{"compound": "orthorhombic RbInSe3", "space_group": "#36", "method": "ML-r2SCAN meta-GGA", "electronic permittivity by r2SCAN": 5.7}
{"compound": "monoclinic Ba2GaF7", "space_group": "#15", "method": "ML-HSE06 hybrid DFT", "electronic permittivity": 2.3}